Output of a DFT surrogate for known or invented materials (not first-principles results)

- β-Ga1.75Al0.25O3/β-Ga1.25Co0.75O3 interface on β-Ga2O3(001): an ML model of a dielectric-dependent hybrid with spin–orbit coupling (remark: this method failed a lab check) electron barrier from the first layer into the second -0.14 eV
- MnNbFe4Ru3W [#115]: ML-r2SCAN meta-GGA bulk modulus 209 GPa
- P6/mmm TaB2(0001) on P42/nmc HfO2(101): ML-r2SCAN+rVV10 with HSE06 band edges (remark: this method failed a lab check) electron barrier 1.89 eV
- Ba2SrZn2SnO6 [P-1]: ML-r2SCAN meta-GGA electronic permittivity by r2SCAN 4.30
- CuCo3F8 [C222]: ML-HSE06 hybrid DFT predicted band gap 3.16 eV
- amorphous B0.59Ti0.23Zr0.13Al0.05O1.68: ML-r2SCAN with HSE06's shift (remark: a learned potential made the glass; this method failed a lab check) predicted Tauc gap 4.46 eV
- Zr9Se4S4 [#174]: ML-r2SCAN meta-GGA formation energy -1.56 eV/atom
- Na4AgCl5 [#71]: ML-r2SCAN meta-GGA shear modulus 15.4 GPa
- TiCu3P2 [#26]: ML-r2SCAN+rVV10 formation energy -0.46 eV/atom
- Zn5Ni2Te5 [#16]: ML-DFT (PBEsol) bulk modulus 65 GPa
- HfPH [#187]: ML-HSE06 with spin-orbit coupling predicted band gap 0.21 eV
- Cd2TeS [#115], S(Cd) center: ML-r2SCAN+rVV10 with HSE06 band edges (remark: further charges may be stable) transition level above valence band (+1/0) 0.21 eV
- PaZr5N6 [#12]: ML-r2SCAN meta-GGA formation energy -1.92 eV/atom
- Sr2CaZn2S2O4 [#2]: ML-r2SCAN meta-GGA shear modulus 37.7 GPa
- CoSn2 on InAlP2(001): ML-r2SCAN meta-GGA interface energy 0.65 J/m²
- Zn0.375Hg0.625S/In0.875Ga0.125As0.75P0.25 interface on ZnSe(001): ML-HSE06 with spin–orbit coupling (remark: this method failed a lab check) hole barrier from the first layer into the second -0.98 eV
- GeSi2Se6 [#146]: ML-r2SCAN+rVV10 (remark: without LO-TO splitting) highest zone-center phonon 472 cm-1
- amorphous Zr37Co36Ba27 oxynitride with 8% N: ML-r2SCAN meta-GGA (remark: a learned potential made the glass) static dielectric constant 16.6
- CaIrGa4 [#51]: ML-r2SCAN meta-GGA shear modulus 51 GPa
- trisodium oxybromide (Na3OBr) [#221]: ML-r2SCAN meta-GGA (remark: without LO-TO splitting) highest zone-center phonon 370 cm-1
- Ca2SrWO6 [#148], (0001) surface, from the bulk band edges: ML-HSE06 hybrid DFT ionization potential 4.74 eV
- Ti6Ni5Ru [P-3]: ML-r2SCAN meta-GGA bulk modulus 174 GPa
- CsFeSi2O6 [#1], (1-11) surface, from the bulk band edges: ML-HSE06 hybrid DFT ionization potential 8.09 eV
- TiNiGa on α-Ga2O3(0001): ML-r2SCAN meta-GGA interface energy -0.73 J/m²
- amorphous As28Te61S11: ML-r2SCAN meta-GGA (remark: a learned potential made the glass) static dielectric constant 26.4
- WCu2S4 in bilayer form: ML-r2SCAN+rVV10 (remark: this method failed a lab check) work of separation 0.277 J/m²
- YScO3/Sr0.5Ba0.5TiO3 interface on PbHfO3(001): an ML model of a dielectric-dependent hybrid with spin–orbit coupling (remark: this method failed a lab check) electron barrier from the first layer into the second -2.80 eV
- interface between In (101) and SnO2 (110): ML-r2SCAN+rVV10 with HSE06 band edges electron barrier -0.49 eV
- CaEuFeSnO6 [#4]: ML-r2SCAN+U bulk modulus 174 GPa
- β-Lu2O3/β-Al0.25In0.5Ga1.25O3 on β-Al1.25Ga0.75O3(010): an ML model of a dielectric-dependent hybrid with spin–orbit coupling (remark: this method failed a lab check) electron barrier from the first layer into the second -2.01 eV
- barium molybdate(VI) (BaMoO4) [#88], N(O) center: ML-HSE06 hybrid DFT (remark: further charges may be stable) transition level above valence band (0/-1) 2.57 eV
- lead diselenide (PbSe2) [#205], N(Se) center, in the growth that favours it most: ML-r2SCAN+rVV10 with HSE06 band edges (remark: further charges may be stable) formation energy with Fermi level in mid gap 2.07 eV